Compound	Space group	Case	Theory	Remark	Result
bilayer AgGaBi2Se6	-	-	ML-r2SCAN+rVV10	this method failed a lab check	interlayer separation energy 0.352 J/m^2
kesterite-type SnMgCu₂Se₄	-	iodine on the selenium site	ML-DD-RSH-CAM	further charges may be stable	trap level Et − Ev (0/−) 1.60 eV
Ir₂Bi₂O₇ pyrochlore	-	-	ML-r2SCAN meta-GGA	-	formation energy -1.07 eV per atom
Te2Rh4PdAs3	P-4m2	-	ML-r2SCAN meta-GGA	-	estimated electronic band gap 0.00 eV